Surrogate-model predictions

Formula; Symmetry; System; Method; Migration barrier [eV]
GaAs (gallium monoarsenide); -; V_Ga-mediated C_Ga diffusion, q=-2; estimated r²SCAN; 2.69
GeO2; P42/mnm; H migration by the interstitial mechanism, rutile, charge -1; surrogate r²SCAN; 0.7